Neural-network predictions:

| compound | space group | functional | estimated energy gap [eV] |
|---|---|---|---|
| rhombohedral SrMgAu4Ge2 | R-3m | ML-HSE06 | 0.0 |
| orthorhombic Na4Ag2BiP | Amm2 | ML-HSE06 | 1.0 |
| monoclinic Pb3BiAuSeS4 | Cm | ML-HSE06 | 1.2 |
| monoclinic NaLuAs2O7 | C2 | ML-HSE06 | 5.6 |
| tetragonal BaCa2Tc3O9 | I4/mmm | ML-HSE06 | 2.7 |
| monoclinic Ge2PtSe2S4 | C2/m | ML-HSE06 | 1.5 |
| Zr3FeTe2Se4 | I4/mmm | ML-HSE06 | 0.0 |
| K2ZnHgF6 | P21/c | ML-HSE06 | 3.9 |